compound  functional  unrelaxed work of separation [J/m²]
single-layer SnS<sub>2</sub>/HfSiS interface  ML-r2SCAN+rVV10  0.24
single-layer InSe/Ru (0001) interface  ML-r2SCAN+rVV10  1.46
single-layer MoTe<sub>2</sub>/Re (0001) interface  ML-r2SCAN+rVV10  1.42
single-layer Bi<sub>2</sub>Se<sub>3</sub>/Ir (110) interface  ML-r2SCAN+rVV10  3.36
monolayer Bi2Te3 on Rh(100)  ML-r2SCAN+rVV10  3.07
single-layer SnS/Ga (010) interface  ML-r2SCAN+rVV10  0.96
single-layer GeSe/Ti (0001) interface  ML-r2SCAN+rVV10  5.00
single-layer α-In<sub>2</sub>Se<sub>3</sub> (octahedral In down)/Ta<sub>2</sub>Se interface  ML-r2SCAN+rVV10  0.41
single-layer GaS/Zr (0001) interface  ML-r2SCAN+rVV10  5.73
monolayer SnSe2 on Ti(11-20)  ML-r2SCAN+rVV10  7.44
single-layer MoS<sub>2</sub>/Pd (111) interface  ML-r2SCAN+rVV10  1.46
single-layer α-In<sub>2</sub>Se<sub>3</sub> (octahedral In down)/VN (100) interface  ML-r2SCAN+rVV10  0.75
single-layer α-In<sub>2</sub>Se<sub>3</sub> (octahedral In down)/Os (0001) interface  ML-r2SCAN+rVV10  2.54
monolayer PdSe2 on Ru(0001)  ML-r2SCAN+rVV10  3.44
single-layer MoS<sub>2</sub>/NiSi<sub>2</sub> (111) interface  ML-r2SCAN+rVV10  0.37
monolayer phosphorene on AuIn2(111)  ML-r2SCAN+rVV10  0.59
single-layer MoSi<sub>2</sub>N<sub>4</sub>/Ga (010) interface  ML-r2SCAN+rVV10  0.25
monolayer SnSe on Pb(110)  ML-r2SCAN+rVV10  0.53
single-layer SnSe/Pd (100) interface  ML-r2SCAN+rVV10  2.52
single-layer PtS<sub>2</sub>/Bi (01-12) interface  ML-r2SCAN+rVV10  0.38
single-layer α-In<sub>2</sub>Se<sub>3</sub> (octahedral In down)/PdBi<sub>2</sub> interface  ML-r2SCAN+rVV10  0.49
single-layer MoSi<sub>2</sub>N<sub>4</sub>/PdBi<sub>2</sub> interface  ML-r2SCAN+rVV10  0.31
single-layer BiOBr/TiC (100) interface  ML-r2SCAN+rVV10  0.33
single-layer InSe/HfN (100) interface  ML-r2SCAN+rVV10  2.21